Output of a DFT surrogate for known or invented materials (not calculations)

With ML-r²SCAN, we obtain for CuPPd in P1 a predicted Eg of 0.00 eV.
With ML-r²SCAN, we obtain for Li8Ta2InB4N3 in P-1 a predicted Eg of 0.00 eV.
With ML-GGA-PBEsol, we obtain for Y₃MgBi₅ in P6₃/mcm a predicted Eg of 0.00 eV.
Calculations on LaGdCu2O4 in P21/m with ML-HSE yield a predicted Eg of 3.58 eV.
Calculations on LuMo2Pd in Pmma with ML-GGA-PBEsol yield a predicted Eg of 0.00 eV.
With ML-r²SCAN, we obtain for Os₃IrRh₄ in P3̄m1 a heat of formation of 0.03 eV/atom.
With ML-r²SCAN, we obtain for a-Ta₀.₅₉Ti₀.₂₇In₀.₁₄O₂.₂₃ (remark: a learned potential made the glass) a static relative permittivity of 20.7.
With ML-r2SCAN+rVV10, we obtain for Mg₁₆Ta₆Ti₃N₂₂ in Cm a heat of formation of -1.36 eV/atom.
Calculations on a-Ge₀.₄₁Sb₀.₁₂Te₀.₂₄S₀.₂₃ with ML-r²SCAN (remark: a learned potential made the glass) yield a static relative permittivity of 26.9.
With ML-r²SCAN, we obtain for a (013)-oriented FeCoC surface in Pnma an E_vac − EF of 4.63 eV.
With ML-r²SCAN, we obtain for a (421̄)-oriented NaSb₃O₈ surface in C2/c an ionization energy of 7.04 eV.
With ML-r2SCAN0, we obtain for Li₂Y(BH₄)Se₂ in P3 a predicted Eg of 4.66 eV.
With ML-r²SCAN, we obtain for C32H24N6O2 in P-1 a compression modulus of 12.3 GPa.
With ML-r²SCAN, we obtain for AuTi₄S₈ in F4̄3m a predicted Eg of 0.00 eV.
With ML-r2SCAN+rVV10, we obtain for the P6₃/mmc V₂GaC(0001)/I4/mmm Na₄OI₂(001) interface (remark: this method failed a lab check) a work of separation of 0.67 J/m^2.
Calculations on Fe(110) on YPO4(100) (zircon structure) with ML-r2SCAN+rVV10 with HSE06 band edges yield an electron injection barrier of 3.46 eV.
With ML-G0W0 with spin-orbit coupling, we obtain for AsSeS in C2/m a predicted Eg of 0.88 eV.
With ML-r2SCAN+rVV10, we obtain for SnSe monolayer on a Co(101̄0) electrode an unrelaxed W_sep of 2.59 J/m^2.
Calculations on K₂AgGa₃In₄O₁₂ in P1 with ML-r²SCAN yield a shear modulus of 38.5 GPa.
Calculations on B₁₁H₁₀O₄ in P1̄ with ML-HSE yield a predicted Eg of 5.10 eV.
With ML-r2SCAN+rVV10, we obtain for C₁₇H₁₆CdO₂Se₂ in P2₁ a conduction-band effective mass of 4.6 m0.
Calculations on Sr₄Gd₃PtO₁₀ in P1̄ (at 300 K) with ML-r²SCAN yield a lattice thermal conductivity κl in the absence of isotopic disorder of 2.51 W/(m K).
With ML-r2SCAN+rVV10, we obtain for Ba₄As₂Se in I4̄2d a compression modulus of 34.9 GPa.
With ML-r2SCAN+rVV10, we obtain for Ca₆AlSb₂ in P6̄2m a plasma frequency of 1.29 eV.